Compound, Symmetry, System, Method, Remark, Result
anti-Ruddlesden-Popper Ca4P2O, -, La incorporated on the Ca sublattice (La(Ca)), ML-DFT-HSE06, further charges may be stable, ε(+/0) − Ev 2.10 eV
LaTh3C2Al2, R-3m, -, ML-DFT-PBEsol, -, K0 83 GPa